tetragonal Ag₂GaMnS₄ (space group I4₁md) by ML-r2SCAN+rVV10 → shear modulus 11.8 GPa
AlGaN₂(0001) with a Ni₂Si overlayer by ML-r2SCAN with HSE06 band edges (remark: this method failed a lab check) → electron barrier 1.95 eV
BaIrSi (space group P3m1) by ML-DFT (r2SCAN) → plasma frequency 4.22 eV
tetragonal AuRuSb₂SiSn (space group P4/nmm) by ML-r2SCAN+rVV10 → shear modulus 41.7 GPa